ML estimates for known or invented materials (not calculations):

Compound; Space group; Case; Theory; Remark; Result
Al3Si on amorphous HfSiO4; -; -; ML-r2SCAN; "a learned potential made the glass; this method failed a lab check"; effective metal work function 3.9 eV
AcAuO₂; R-3m; -; ML-r2SCAN+U and HSE06; -; static dielectric constant ε_0 11
Na2Mn7Fe3S7O34; Pnma; -; ML-r2SCAN+U+rVV10; -; bulk modulus B 80 GPa
MgS₀.₄₃₇₅Se₀.₅₆₂₅/Zn₀.₃₇₅Mg₀.₆₂₅S₀.₁₈₇₅Se₀.₈₁₂₅ heterojunction, (110) orientation, at the in-plane lattice constant of InP; -; -; ML-HSE06 with spin–orbit coupling; this method failed a lab check; electron barrier from MgS₀.₄₃₇₅Se₀.₅₆₂₅ into Zn₀.₃₇₅Mg₀.₆₂₅S₀.₁₈₇₅Se₀.₈₁₂₅ -0.3 eV
Nb3Sn2; P4/mbm; neutral Sn vacancy, Sn-rich; ML-r2SCAN; -; ΔE_f 1.8 eV
Y₄MoSc₃; P4/mmm; -; ML-r2SCAN; -; estimated VBM–CBM gap 0.0 eV
Ba2LaSbO6; P21/c; -; ML-HSE06; -; electronic dielectric constant 3.8
NiAl(110)/arsenene monolayer contact; -; -; ML-r2SCAN+rVV10; -; work of separation without relaxation 1.1 J m-2
Na₂Si₂S₅; Cmcm; -; ML-r2SCAN; without LO-TO splitting; highest Γ-point phonon frequency 625 cm⁻¹
Mg₂Co₂P; P4/mbm; -; ML-r2SCAN; -; ħω_p 2.5 eV
Rb₂SrF₆; P6₃mc; evaluated at temperature T = 300 K; ML-r2SCAN+U; -; lattice thermal conductivity κ_pure of isotopically pure material 1.0 W/(m K)
Sr₂AuN; Cmcm; neutral nitrogen vacancy defect, nitrogen chemical potential at its upper limit; ML-r2SCAN; -; ΔE_f 0.8 eV
ZnAl₂Te₂Se₂; C2; -; ML-HSE06+D3; -; ΔH_f -0.7 eV/atom
cubic BaSnO₃(100) on an orthorhombic RuP₂(101) substrate; -; -; ML-r2SCAN+rVV10 with HSE06 band edges; -; hole barrier from BaSnO₃ into RuP₂ -2.4 eV
Ca₁₂Bi₇Ge₁₂AsO₄₈; R-3; -; ML-r2SCAN; -; average lattice thermal conductivity κ_L at 300 K without isotope scattering (Boltzmann transport equation, r2SCAN) 1.7 W/(m K)
Ni₆Al₅ (100) surface; Cm; -; ML-r2SCAN; -; surface formation energy 2.0 J m-2
a-SiO₂/(Sc,Ho)O_x/a-HfO₂ (interlayer with Sc:Ho = 50:50 and 10.9×10¹⁴ cations cm⁻²); -; -; ML-r2SCAN; "a learned potential made the glass; this method failed a lab check; the HfO2 is largely crystalline"; V_th shift -0.24 V
Cs3Sb2Br6Cl3; P-3m1; -; ML-r2SCAN+rVV10; -; m_h* 0.8 m_0
Nb₄CoZn; I422; -; ML-r2SCAN; -; modulus of rigidity 70 GPa
6H-SiC(000-1) contacted by WRh₃; -; -; ML-r2SCAN; -; specific interfacial energy 0.6 J m-2
As₂Te₂S in bilayer form; -; -; ML-r2SCAN+rVV10; this method failed a lab check; work of separation 0.33 J m-2
Zr₃ScIn₆Ge₂; C2; -; ML-r2SCAN; -; modulus of rigidity 54 GPa
CaCoP2O7; P21/c; (001) surface, from the bulk band edges; ML-r2SCAN+U; -; IP 7.3 eV
Hg3AsS4Br; P63mc; at 300 K; ML-r2SCAN+rVV10; -; lattice thermal conductivity κ_pure of isotopically pure material 0.6 W/(m K)